These calculated values have been blurred a little, so none is exact

{"formula": "wurtzite AlN", "case": "oxygen substituting for nitrogen paired with zirconium in place of one aluminum atom", "xc": "approximate HSE06", "neutral-state association energy [eV]": 1.33}
{"formula": "bixbyite Y2O3", "case": "nearest-neighbour pair of the Si_Y substitutional defect and N substituting for O", "xc": "approximate HSE06", "remark": "N_O–Si_Y(+5) has rearranged away from the named sites; N_O–Si_Y(+5) may not be converged", "location of ε(+5/+4) above the valence band edge [eV]": 0.85}
{"formula": "silicon", "case": "bismuth at a silicon site paired with a nitrogen atom at an interstitial site", "xc": "approximate HSE06", "complex binding energy for total charge +1 [eV]": 0.64}
{"formula": "zircon, ZrSiO4", "case": "P on Si's site next to a vacancy of O", "xc": "approximate HSE06", "energy lowering upon pairing, P_Si(-1) + v_O(0) → P_Si–v_O(-1) [eV]": 1.1}
{"formula": "HfZrO4", "sg": "Pc", "case": "lanthanum atom occupying a hafnium site next to tungsten in place of one hafnium atom, an ordered alloy", "xc": "approximate HSE06", "+2/+1 charge-state transition energy above the VBM [eV]": 0.13}
{"formula": "bulk 2H-MoS2", "case": "nearest-neighbour configuration of Se occupying one S site and N on the S sublattice", "xc": "approximate HSE06", "remark": "N_S–Se_S(-1) has its parts in two layers", "equilibrium binding energy at the conduction band's bottom [eV]": 0.6}
{"formula": "cubic ZnTe", "case": "nearest-neighbour configuration of P on the Te sublattice and a single Zn vacancy", "xc": "approximate HSE06", "remark": "P_Te–v_Zn can rearrange into a lower defect", "transition level above valence band (-2/-3) [eV]": 1.72}
{"formula": "zinc-blende SiGe", "sg": "F-43m", "case": "B on the Ge site paired with P replacing a Si atom, an ordered alloy", "xc": "approximate HSE06", "remark": "P_Si(+1) can rearrange into a lower defect", "equilibrium binding energy at the conduction band's bottom [eV]": -0.07}
{"formula": "wurtzite BeO", "case": "0 state of interstitially diffusing Zn", "xc": "approximate r2SCAN", "activation energy for migration (within the (0 0 1) plane) [eV]": 1.57}
{"formula": "HfO2", "sg": "P21/c", "case": "H on interstitial sites, q = +1, monoclinic", "xc": "approximate r2SCAN", "activation energy for migration (within the (1 0 0) plane) [eV]": 0.9}
{"formula": "β-Si3N4", "case": "Al in place of one Si atom paired with Mg on the Si site", "xc": "approximate HSE06", "binding energy of the neutral pair [eV]": 0.34}
{"formula": "zinc-blende ZnSe", "sg": "F-43m", "case": "Se vacancy adjacent to a single Zn vacancy", "xc": "approximate HSE06", "remark": "the host may rearrange around v_Se–v_Zn(+2)", "energy gain upon v_Se(+2) + v_Zn(0) → v_Se–v_Zn(+2) [eV]": 0.8}